Machine-learning estimates, not calculations

1. rutile GeO₂ in P4₂/mnm, Se-vacancy pair (Se_O–V_Ge): surrogate HSE06 hybrid DFT binding energy (positive if they attract) (Se_O(0) + v_Ge(-4) → Se_O–v_Ge(-4)) 1.53 eV
2. diamond (C), Be-Cd pair (Be_C–Cd_C): ML-predicted HSE06 hybrid DFT binding energy (positive if they attract) (Be_C(+1) + Cd_C(+1) → Be_C–Cd_C(+2)) 6.27 eV
3. BN in F-43m, Cl on N's site next to W on B's site: ML-predicted HSE06 hybrid DFT binding energy (positive if they attract) (Cl_N(0) + W_B(0) → Cl_N–W_B(0)) 2.96 eV
4. anatase TiO2 in I41/amd, S on O's site next to W on Ti's site: surrogate HSE06 hybrid DFT binding energy (positive if they attract) (S_O(0) + W_Ti(+2) → S_O–W_Ti(+2)) 0.15 eV
5. alpha-quartz SiO₂ in P3₂21, Lu-F pair (Lu_Si–Fᵢ): estimated HSE06 hybrid DFT binding energy (positive if they attract) (Lu_Si(0) + F_i(+1) → Lu_Si–F_i(+1)) 1.39 eV
6. 4H-SiC, Sb-O pair (Sb_Si–Oᵢ): surrogate HSE06 hybrid DFT binding energy (positive if they attract) (Sb_Si(+1) + O_i(-2) → Sb_Si–O_i(-1)) 0.94 eV
7. InP, Ca-O pair (Ca_In–O_P): surrogate HSE06 hybrid DFT binding energy (positive if they attract) (between neutral defects) 2.33 eV
8. beta-Si₃N₄, Ge-Si pair (Ge_Si–Siᵢ): ML-predicted HSE06 hybrid DFT binding energy (positive if they attract) (Ge_Si(0) + Si_i(+2) → Ge_Si–Si_i(+2)) 0.16 eV